Machine-learning estimates, not calculations

[ML-estimated r2SCAN+rVV10] rhombohedral B6As(10-11) deposited on β-KBiS2(10-14): ideal work of separation = 1.06 J/m2
[ML-estimated r2SCAN+rVV10] interface between Sc(0001) and Ta-ended TaN(0001) (tungsten carbide type) (remark: this method has passed no lab check, and failed one on pairs that react): ideal work of separation = 4.17 J/m2
[ML-estimated r2SCAN+rVV10] bcc Nb(100) deposited on hexagonal NbSi2(10-10): ideal work of separation = 4.76 J/m2
[ML-estimated r2SCAN+rVV10] tetragonal ZrAl3(001) deposited on monoclinic Pt3Si(11-1): ideal work of separation = 4.18 J/m2